Compound, Symmetry, System, Theory, % of heat-carrying phonon scattering from 4ph processes
Gd9Lu3In4N16, P2/c, at 300 kelvin, ML-r²SCAN, 10.2
In11Ga12Ge2P23, Pm, at 300 kelvin, ML-r²SCAN, 11.3
Tl9BS12, P2221, at 300 kelvin, ML-r²SCAN, 20.8
FrCrSe2, R-3m, at 300 kelvin, ML-r²SCAN, 11.1